Throughout this document, values are a machine-learned model's estimates of what the named functional would produce, not calculations or measurements. Some random noise has been added.

The interfacial work of separation (both surfaces relaxed, impurity retained by the one that binds it more strongly) for Pt(111) on α-cristobalite-type SiO2(001) with P at 8.3 atoms per nm² where the two meet (remark: this method failed a lab check: a work of adhesion's change between two substrates), according to ML-predicted r2SCAN+rVV10, is about 1.9 J/m2.
At the ML-predicted r2SCAN level, the relaxed adhesion energy (work per area to split the interface, minimized over which surface keeps the impurity) for MnP-type NiGe(210) coated with Ni(111), with a sheet density of 4.0e14 C atoms per cm² at the boundary (remark: not checked against measurements) is 2.5 J/m².
With exchange and correlation described by ML-predicted r2SCAN, the impurity-modified work of separation for Sr(001) bonded to Ti-ended aluminium diboride-type TiB2(0001) with 9.9e14 N atoms per square centimetre in between (remark: not checked against measurements) is 2.52 J/m2.
For a system consisting of the Mo(110)/Mo-ended Mo2B(001) (CuAl2 structure) junction incorporating H impurities at 4.9e14 cm⁻² (remark: this method has passed no lab check, and failed one on pairs that react), the ML-predicted r2SCAN+rVV10 relaxed work of separation (impurity left on the energetically preferred surface) is 4.93 J/m².
ML-predicted r2SCAN work of separation (relaxed, with the impurity staying on whichever surface gives the lower energy) for an overlayer of Sn(100) on V-ended V2AlC(0001) (211 MAX structure) with an amount of N equivalent to 2/3 ML at the buried interface (remark: not checked against measurements): 0.84 J/m2.
ML-predicted r2SCAN+rVV10 interfacial work of separation (both surfaces relaxed, impurity retained by the one that binds it more strongly) for the Ru(0001)/C54-type TiSi2(010) junction incorporating 8.6e14 C atoms per square centimetre (remark: this method has passed no lab check, and failed one on pairs that react): 4.55 J/m².
At the ML-predicted r2SCAN level, the relaxed work of separation (impurity left on the energetically preferred surface) for rock salt-type VN(001) covered first with 4.3e14 O atoms per square centimetre and then with Pt(111) (remark: not checked against measurements) is about 0.2 J/m².
Evaluating the separation energy per unit area (after relaxation, impurity kept on the side that minimizes the energy) for Al3Sc(111) on Sn-ended 211 MAX-type Zr2SnC(0001) with 7.1e14 B atoms per square centimetre where the two meet (remark: this method has passed no lab check, and failed one on pairs that react) with ML-predicted r2SCAN+rVV10 gives about 1.8 J/m².
